Surrogate-model predictions

[surrogate r²SCAN+rVV10] P21/c Pt5Se4(001) on Fm-3m Ir(111): work of separation = 2.31 J/m²
[surrogate r²SCAN+rVV10] ζ-Fe2N-type V2C(110)/B1 NaH(100) (remark: this method failed a lab check: work of separation): work of separation = 1.13 J/m²
[surrogate r²SCAN+rVV10] Zn(0001)/Al-terminated Ta2AlC(0001) (remark: this method has passed no lab check, and failed one on pairs that react): work of separation = 1.98 J/m²
[surrogate r²SCAN+rVV10] tetragonal Ni2B(110)/cubic Li2S(111) (remark: this method failed a lab check: work of separation): work of separation = 1.74 J/m²
[surrogate r²SCAN+rVV10] hexagonal La(0001)/trigonal BaMg2Bi2(0001) (remark: this method failed a lab check: work of separation): work of separation = 1.45 J/m²
[surrogate r²SCAN+rVV10] Im-3m Na(100) on Pnma GeSe(100) (remark: this method failed a lab check: work of separation): work of separation = 0.67 J/m²
[surrogate r²SCAN+rVV10] I4/mcm Mo5Si3(100) on P42/mnm MoO2(001): work of separation = 2.94 J/m²
[surrogate r²SCAN+rVV10] tetragonal NbP(001)/cubic YPd3(100): work of separation = 4.14 J/m²
[surrogate r²SCAN+rVV10] cubic CaO(100)/trirutile ZnSb2O6(100): work of separation = 0.72 J/m²
[surrogate r²SCAN+rVV10] cubic La(100)/B2 TlCl(100) (remark: this method failed a lab check: work of separation): work of separation = 0.54 J/m²
[surrogate r²SCAN+rVV10] hexagonal PbI2(0001) [4H polytype]/trigonal Mg3Sb2(0001): work of separation = 0.3 J/m²
[surrogate r²SCAN+rVV10] orthorhombic NiSi(001)/cubic LaZn(100): work of separation = 2.97 J/m²
[surrogate r²SCAN+rVV10] P-31m Ta2N(10-10) on Pbcn W2C(010): work of separation = 7.15 J/m²
[surrogate r²SCAN+rVV10] trigonal Te(10-10)/zircon-type HfSiO4(110): work of separation = 0.29 J/m²
[surrogate r²SCAN+rVV10] hexagonal Hf5Si3(10-10)/rhombohedral NaRhO2(0001) (remark: this method failed a lab check: work of separation): work of separation = 0.86 J/m²
[surrogate r²SCAN+rVV10] monoclinic InTaO4(010)/hexagonal Na3Sb(10-10): work of separation = 1.02 J/m²